A machine-learned model estimated all of the following values to approximate the stated functional; they are not calculations or measurements. Some random noise has been added.

Using ML-predicted hybrid DFT (HSE06), we find that the pairing energy (neutral defects, > 0 is attractive) for a pair made of a Mo substitutional and interstitial Pd in α-germanium is about 1.1 eV.
The value we adopt for the ML-predicted hybrid DFT (HSE06) trap binding energy (last interstitial only, all species neutral, positive if trapped) of the O_i defect bound to the dopant-decorated vacancy SnV in diamond-cubic Ge (Fd-3m) is 1.72 eV.
In the case of a single CV defect in Ge with an extra Co atom between lattice sites attached, the attachment energy (one extra neutral interstitial joining a neutral cluster, positive if bound) from ML-predicted hybrid DFT (HSE06) is 3.79 eV.
System: F on Si's site next to interstitial Co in zinc-blende SiGe (F-43m, an ordered alloy); functional: ML-predicted hybrid DFT (HSE06); binding energy Eb for neutral pair from neutral constituents (positive means attraction): 2.6 eV.
Our ML-predicted hybrid DFT (HSE06) estimate of the binding energy of the added interstitial for a complex of one vacancy and three Sn on adjoining lattice sites in Si after capturing one Co atom in an interstitial position (remark: all defects neutral) is about 1.9 eV.
In this work, the overall cluster binding energy (all species neutral, positive when more stable than the fully separated parts) for the vacancy-dopant cluster NAl2V in diamond cubic Si (Fd-3m) at the ML-predicted hybrid DFT (HSE06) level is 4.7 eV.
The ML-predicted hybrid DFT (HSE06) association energy (neutral pair from neutral constituents, positive if bound) for interstitial H next to interstitial Li in zinc-blende SiGe (F-43m, an ordered alloy) is 0.82 eV.
Property: stepwise interstitial binding energy; system: a vacancy decorated with four Be on adjacent substitutional sites in diamond-cubic germanium after capturing the C interstitial (remark: all defects neutral); ML-predicted hybrid DFT (HSE06) value: about 3.2 eV.
The entry for an interstitial Nb atom neighboring an interstitial Sc atom in zinc-blende Si0.5Ge0.5 (an ordered alloy) records the ML-predicted hybrid DFT (HSE06) complex binding energy (positive = bound) for neutral defects as 1.3 eV.
[ML-predicted hybrid DFT (HSE06)] The total association energy (energy released when the vacancy and all dopants come together, all species neutral) for a vacancy with two Si and one C on neighbouring lattice sites in diamond-cubic Ge (Fd-3m) is 0.0 eV.
For a system consisting of the dopant-decorated vacancy SiMg2V in α-Ge, the ML-predicted hybrid DFT (HSE06) total binding energy (fully separated minus clustered, neutral charge states throughout) is 2.7 eV.
What does ML-predicted hybrid DFT (HSE06) give for the interstitial detachment energy (cost of moving the added interstitial far from the cluster, all species neutral) of the Ti interstitial trapped by a complex of one vacancy and three C on adjoining lattice sites in diamond cubic Si (Fd-3m)? 4.5 eV.
Note that the ML-predicted hybrid DFT (HSE06) binding energy (positive if they attract) (between neutral defects) for interstitial S next to interstitial Zn in diamond-cubic Ge (Fd-3m) is 1.21 eV.
